The following values are all machine-learning estimates of the named functional's results, rather than calculations or measurements. Some random noise has been added.

[ML-HSE06] The binding energy of the added interstitial for the Se3V cluster in diamond-cubic Ge (Fd-3m) with interstitial F attached (remark: all defects neutral) is about 1.7 eV.
The table lists the ML-HSE06 binding energy (positive if they attract) (between neutral defects) for a vacancy of Si next to O on Si's site in zinc-blende SiGe (F-43m, an ordered alloy) as 1.71 eV.
We report the ML-HSE06 interstitial-to-cluster binding energy for interstitial Na held at a cluster of two Sb substituted next to a vacancy in diamond-cubic Ge (Fd-3m) (remark: all defects neutral) as 1.6 eV.
ML-HSE06 interstitial trapping energy for a single O interstitial trapped by a monovacancy with two Se substituted in its first shell in diamond-cubic Ge (Fd-3m) (remark: all defects neutral): about 2.1 eV.
The table lists the ML-HSE06 stepwise interstitial binding energy for B at an interstitial site trapped by a vacancy with four Ga on neighbouring lattice sites in diamond-cubic germanium (Fd-3m) (remark: all defects neutral) as 4.25 eV.
Note on a complex of Ni on a lattice site and a Zn interstitial in diamond-cubic Ge: binding energy (positive if they attract) (between neutral defects) with ML-HSE06 is about 2.2 eV.
The short answer is that the ML-HSE06 sequential binding energy (energy with which the preformed neutral cluster holds one further neutral interstitial) for an extra Hf atom between lattice sites added to a vacancy decorated with three As on adjacent substitutional sites in elemental silicon is 2.31 eV.
